A fitted model's guesses

formula & space group & functional & result \\
\hline
MgK$_2$GeO$_4$ & #29 & ML-r²SCAN shifted to the HSE06 gap & direct contribution to the absorption coefficient at 589 nm 0.0 per μm \\
BiScSr$_2$N & #123 & ML-r²SCAN+rVV10 & cohesive energy per atom 4.19 eV/atom \\